Estimates, from a fitted model

For each compound: ML-estimated C12 [GPa]; ML-estimated thermal conductivity [W m⁻¹ K⁻¹]; ML-estimated volume per atom [Å³]; ML-estimated modulus of compression [GPa]
Tb2Ti2S7 = 54, 0.96, 19.8, 88
Mo3Sb5.4Te1.6 = 73, 4.01, 22, 111
BaYb2B2N2O12 = 39.4, 2.29, 12.1, 67
Rb2AgBiF6 = 33.9, 0.66, 19.3, 43.4
rhombohedral SrMg(TiO3)2 (R-3) = 112, 3.34, 11.2, 153
N1.95C0.05 = 2.32, 1.62, 18.7, 3.27
Mo3Sb6.02Te0.98 = 74, 3.72, 22, 112
RbAgF2 = 30.1, 1.08, 18.9, 40.0
Cs4Hg5Br3Cl8 = 13.1, 0.316, 34, 15.3
Co0.85Ti0.15Se = 41.1, 1.64, 17.2, 73
Nb3Sn0.36Ga0.54 = 120, 8.6, 17.8, 175
Co0.96As0.04 = 150, 49.6, 11.3, 181
Cu0.86In0.14 = 109, 146, 13.0, 123
Mn3Al2Ge3O12 = 119, 3.92, 10.4, 172
RbCl0.9F0.1 = 7.6, 1.53, 34, 17.7
LaScWO6 = 111, 3.02, 13.3, 135
Ta0.88W0.12 = 163, 43.4, 17.8, 208
Ba10Sr3Te13 = 14.4, 2.62, 41, 33.7
Zr3.38Sn0.62 = 72, 9.9, 23, 101
Co0.855Ba0.095O = 105, 3.78, 11.0, 147
Zn0.84Fe0.18Pt0.9016Cu0.0784 = 142, 37.7, 14.3, 184
NaLiSeO4 = 27.1, 1.98, 13.0, 38.0
HoNi2O2N = 116, 4.24, 11.0, 164
Ce3Sb5.48Te1.52 = 37.8, 2.76, 30, 61
Be5Cu = 44.5, 134, 8.6, 119
NaLuI3Cl = 10.4, 0.70, 37, 14.7
BaLiBr3 = 17.6, 0.73, 28, 27.2
GeY5 = 32.1, 1.34, 30, 49.6
Cs2AgMoI6 = 12.3, 0.437, 40, 15.8
KCl0.81Br0.19 (Fm-3m) = 7.3, 3.57, 32, 17.6
Li2TiRuO5 = 80, 3.01, 9.9, 112
WB12 = 125, 43.2, 7.4, 252